Surrogate-model predictions

ML-predicted HSE06 predicts that the nearest-neighbour configuration of the F_i defect and an interstitial Li atom in fluorite CeO2 (remark: shallow levels aren't counted) has a ε(+1/0) referenced to the valence band edge of 0.88 eV.
ML-predicted HSE06 predicts that Be on the Mo sublattice in the first coordination shell of substitutional La on the Mo site in 2H-MoS2 (P63/mmc) (remark: shallow levels aren't counted) has a transition level above valence band (-1/-2) of 0.79 eV.
ML-predicted HSE06 predicts that the In_O-Y_In pair in bixbyite In2O3 (Ia-3) (remark: shallow levels aren't counted) has an energy of the +1/0 transition above the valence band top of 2.3 eV.
ML-HSE06 gives a complex of C on the B sublattice and In substituting for B at nearest-neighbour separation in bulk hexagonal BN (remark: shallow levels aren't counted) a transition level above valence band (+1/0) of 3.68 eV.
surrogate HSE06 gives the Hf_Al-Sn_Al complex in α-Al2O3 (remark: shallow levels aren't counted) a 0/-1 level, VBM-referenced of 7.08 eV.
ML-HSE06 gives the Si_Ge substitutional defect adjacent to S occupying one O site in rutile GeO2 (remark: shallow levels aren't counted) a +4/+2 level, VBM-referenced of 0.6 eV.
surrogate HSE06 gives the Hf_Si-O_Si complex in α-quartz SiO2 (remark: shallow levels aren't counted) a transition level above valence band (+1/0) of 1.92 eV.
ML-predicted HSE06 gives the C_O-W_Ga pair in β-Ga2O3 (remark: shallow levels aren't counted) a ε(+3/+2) referenced to the valence band edge of 1.71 eV.